ML-estimated static dielectric constant of LaEuTiGe2Se7 is 33.0 at RT.

ML-estimated Debye temperature of Zr0.558P1.302CuS4 is 290 K at RT.